Task: estimate the ML-r²SCAN+rVV10 result for melt-quenched amorphous SiO2-ZrO2 (37 mol% ZrO2, balance SiO2) (remark: a learned potential made the glass).
Answer: material density 3.28 g/cc

Q: What does ML-r²SCAN+rVV10 give for melt-quenched amorphous SrO (remark: a learned potential made the glass)?
A: The material density is 4.39 g/cc.